All values below are estimates from a machine-learned model of what the named method would give, not calculations or measurements. Some random noise has been added.

Using ML-predicted HSE06, we find that the pair binding energy for one Nb atom in an interstitial position immediately neighbouring Pt at a site normally held by Ge in SiGe, ordered as zinc blende (the real alloy is random) (remark: all defects neutral) is 1.9 eV.
Based on ML-predicted HSE06, the neutral-pair binding energy for a pair of adjacent defects in SiGe, ordered as zinc blende (the real alloy is random) comprising one Ta atom in an interstitial position and one Cr atom in place of a host Ge atom is estimated at 2.4 eV.
For the nearest-neighbour pair of substitutional Al and substitutional P in Ge (Fd-3m) (remark: all defects neutral), the ML-predicted HSE06 defect-pair binding energy is 1.4 eV.
The ML-predicted HSE06 binding energy for Li on a host lattice site immediately neighbouring the La-on-Si substitution in Si (remark: all defects neutral) is about 3.4 eV.
Next is the nearest-neighbour configuration of one F atom in an interstitial position and a single Cl atom replacing Ge in Ge, where ML-predicted HSE06 puts the binding energy (separated minus paired, all defects neutral) at about 2.0 eV.
